Q: What does ML-DFT (r2SCAN) give for the (0001) surface of Pd3N in P6322?
A: The surface energy γ is 1.35 J/m^2.